According to ML-r²SCAN with hybrid band edges, amorphous Al2O3 deposited on AlGaAs2 (remark: a learned potential made the glass; this method failed a lab check) has a conduction-band edge of Al2O3 above that of AlGaAs2 of 1.37 eV. According to ML-HSE06, AlLa2N5W (No. 11) has an estimated band-gap energy of 2.45 eV. According to ML-HSE06, a-Se-Te-As (13 at.% Te and 12 at.% As, balance Se) (remark: a learned potential made the glass) has an estimated band gap E_g excluding band-tail states of 1.84 eV. According to ML-r²SCAN, HoMoNa2O8P (No. 73) has an effective mass of holes of 14.3 m_e.